Surrogate-model predictions

Task: estimate the estimated r²SCAN+rVV10 result for Fe$_{2}$B(101) [I4/mcm] with a Cu(100) [Fm$\bar{3}$m] overlayer.
Answer: work per unit area to separate the interface into two free surfaces 3.4 J/m²

Task: estimate the estimated r²SCAN+rVV10 result for Ni$_{3}$Si(110) [Pm$\bar{3}$m] with a Ni$_{2}$In$_{3}$(10$\bar{1}$0) [P$\bar{3}$m1] overlayer.
Answer: work per unit area to separate the interface into two free surfaces 3.3 J/m²

Task: estimate the estimated r²SCAN+rVV10 result for P6/mmm CoSn(20-21) on P63/mmc Nb2AlC(0001).
Answer: work per unit area to separate the interface into two free surfaces 4.1 J/m²

Task: estimate the estimated r²SCAN+rVV10 result for VB$_{2}$(10$\bar{1}$1) [P6/mmm] with a Ni$_{3}$S$_{2}$(10$\bar{1}$1) [R32] overlayer.
Answer: work per unit area to separate the interface into two free surfaces 2.1 J/m²

Q: What does estimated r²SCAN+rVV10 give for Al(001)/X1 oxyorthosilicate-structured La$_{2}$SiO$_{5}$(100) (remark: this method failed a lab check: a work of adhesion's change between two substrates)?
A: The reversible work per unit area to separate the interface into two free surfaces is 0.9 J/m².

Task: estimate the estimated r²SCAN+rVV10 result for SrHCl(001) [P4/nmm] with a CaO$_{2}$(001) [I4/mmm] overlayer.
Answer: work per unit area to separate the interface into two free surfaces 0.2 J/m²

Task: estimate the estimated r²SCAN+rVV10 result for Sb(0001)/β-YF3-structured YF$_{3}$(111) (remark: this method failed a lab check: a work of adhesion's change between two substrates).
Answer: reversible work per unit area to separate the interface into two free surfaces 0.3 J/m²

Task: estimate the estimated r²SCAN+rVV10 result for Cu$_{2}$ZnSiTe$_{4}$(001) [I$\bar{4}$2m] with a GaSb(100) [F$\bar{4}$3m] overlayer.
Answer: work per unit area to separate the interface into two free surfaces 1.3 J/m²